Compound; Space group; Theory; Longitudinal wave velocity [km/s]
Ba2Y2Ga2Te; P6_3/mmc, hexagonal; ML-r2SCAN; 3.61
Pt3NbGa2; P-3m1, trigonal; ML-r2SCAN; 4.10
La3MgO; Cmmm, orthorhombic; ML-r2SCAN; 3.97
Hf3TaGa16Ir20; P1, triclinic; ML-r2SCAN; 4.57
BaNiSn2; Cmcm, orthorhombic; ML-r2SCAN; 3.80
Zr3Nb16SiPt5; Pm, monoclinic; ML-r2SCAN; 5.40
RhPtSn; Pnma, orthorhombic; ML-r2SCAN; 4.27
RbZn(LiSeO3)2Cl; P2/c; ML-r2SCAN; 3.91